Estimates for ideal, clean interfaces

At the ML-estimated r²SCAN+rVV10 level, a hexagonal Sr (10-10)/cubic Pd (100) junction shows a work of separation W_sep of 3 J/m2.
At the ML-estimated r²SCAN+rVV10 level, an orthorhombic TaNi3 (001)/cubic V (110) junction shows a work of separation W_sep of 5.15 J/m2.
At the ML-estimated r²SCAN+rVV10 level, a hexagonal Ru (0001)/hexagonal TaSi2 (10-11) junction shows a work of separation W_sep of 4.48 J/m2.
At the ML-estimated r²SCAN+rVV10 level, a hexagonal Ta2AlC (0001)/W (100) (Im-3m) junction shows a work of separation W_sep of 5.71 J/m2.
According to ML-estimated r²SCAN+rVV10, Fm-3m NbN(100) on C2/m TaSb2(001) has a work of separation W_sep of 2.19 J/m2.
According to ML-estimated r²SCAN+rVV10, P6/mmm YCu5(10-10) on P4/nmm PaAs2(001) has a work of separation W_sep of 2.03 J/m2.
According to ML-estimated r²SCAN+rVV10, a cubic YMg (100)/rhombohedral Bi (0001) junction has a work of separation W_sep of 1.82 J/m2.
At the ML-estimated r²SCAN+rVV10 level, a hexagonal Pd2Ge (10-10)/cubic HoHg (111) junction shows a work of separation W_sep of 3.09 J/m2.
According to ML-estimated r²SCAN+rVV10, P6/mmm MgB2(10-11) on P63mc CdSe(10-10) (remark: this method failed a lab check: work of separation) has a work of separation W_sep of 1.13 J/m2.
According to ML-estimated r²SCAN+rVV10, a tetragonal BaO2 (110)/cubic TiNiSn (110) junction has a work of separation W_sep of 1.64 J/m2.
At the ML-estimated r²SCAN+rVV10 level, R-3m Pt2Te3(0001) on Fm-3m Co(111) shows a work of separation W_sep of 1.54 J/m2.
At the ML-estimated r²SCAN+rVV10 level, Fm-3m Th(100) on Fm-3m Cs2TeCl6(110) (remark: this method failed a lab check: work of separation) shows a work of separation W_sep of 2.38 J/m2.